ML estimates for known or invented materials (not first-principles results)

At the ML-r2SCAN level, triclinic K$_{2}$O$_{12}$Te$_{3}$Ti (space group P-1) shows an electronic dielectric permittivity ε$_{el}$ (r2SCAN meta-GGA) of 3.8.
According to ML-r2SCAN, the point defect V$_{\mathrm{As}}^{0}$ in trigonal AsLiO$_{6}$Te (space group P-31c) (As-rich) has a defect formation enthalpy ΔH$_{f}$ of 9.8 eV.
According to ML-r2SCAN with hybrid band edges, a-MgO$_{0.61}$N$_{0.26}$ on SiGe (remark: a learned potential made the glass; this method failed a lab check) has a conduction band offset (Mg$_{1}$O$_{0.61}$N$_{0.26}$ relative to SiGe) of 0.7 eV.
According to ML-r2SCAN+rVV10, orthorhombic InPb$_{2}$S$_{5}$Ti (space group Cmc2$_{1}$) has a conduction-band effective mass of 2.2 m_0.